Estimates, from a fitted model

Each compound, then its ML-estimated room-temperature resistivity [μΩ cm]
CoFeCuP is 118
Rh1.08Ge0.98Si0.02 is 113
BaLuP<sub>2</sub>Pd<sub>5</sub> is 61
CdPt<sub>3</sub>Sm (P4mm) is 36.3
Mo<sub>2</sub>P<sub>2</sub>Sr (I4/mmm) is 46.1
Ge<sub>4</sub>Ni<sub>2</sub>Tb<sub>3</sub> is 73
As<sub>3</sub>CrPr is 174
Sb<sub>7</sub>W<sub>3</sub> is 160
InMn<sub>3</sub> is 217
C<sub>3</sub>Ru<sub>2</sub> is 33.1
GeTi is 98
Os<sub>2</sub>RbS<sub>6</sub> is 232
BeAu<sub>0.98</sub>Bi<sub>0.02</sub> is 29.4
EuNiAs is 143
CsSi<sub>8</sub> is 86
CaNi is 16.9